Estimated by a model fitted to DFT

According to estimated HSE06, the nearest-neighbour configuration of the La-on-Hf substitution and P on the O sublattice in polar orthorhombic HfO2 (Pca21) has a complex binding energy, La_Hf(-1) + P_O(-1) → La_Hf–P_O(-2) of -0.15 eV.

According to ML-estimated HSE06, Li on Al moving with a neighbouring V_Al carrying total charge -5 in θ-Al2O3 has a migration barrier of 2.22 eV.